Surrogate-model predictions

compound & space group & system & theory & result \\
\hline
zinc-blende InP & - & single N atom replacing P in the first coordination shell of B occupying one In site & ML-HSE06 & pair binding energy at total charge 0 -0.3 eV \\
zinc-blende GaAs & F-43m & Y on Ga's site next to interstitial N & ML-predicted HSE06 & neutral binding energy 0.35 eV \\
wurtzite AlN & P63mc & complex of manganese in place of one aluminum atom and a missing aluminum atom & ML-predicted HSE06 & complex binding energy, Mn_Al(0) + v_Al(-1) → Mn_Al–v_Al(-1) 0.83 eV \\
wurtzite ZnO & - & Ge on Zn's site next to a vacancy of Zn & surrogate HSE06 & binding energy for Ge_Zn(+2) + v_Zn(-2) → Ge_Zn–v_Zn(0) 2.19 eV \\
baddeleyite-type HfO2 & - & nearest-neighbor pair of a Co atom at an interstitial site and La replacing a Hf atom & ML-estimated HSE06 & association energy for La_Hf(-1) + Co_i(0) → La_Hf–Co_i(-1) 0.33 eV \\
quartz (SiO2) & P3221 & Al_Si-Li_Si pair & surrogate HSE06 & binding energy (attraction positive) for Al_Si(+1) + Li_Si(+1) → Al_Si–Li_Si(+2) 1.64 eV \\
tetragonal SrTiO3 & - & complex of a C_O substitution and O substituting for Sr & ML-estimated HSE06 & fixed-charge binding energy for C_O(+2) + O_Sr(-2) → C_O–O_Sr(0) 3.19 eV \\
4H-SiC & P63mc & nearest-neighbor pair of scandium on the carbon site and manganese substituting for silicon & ML-predicted HSE06 & binding energy for Mn_Si(-1) + Sc_C(0) → Mn_Si–Sc_C(-1) 1.18 eV \\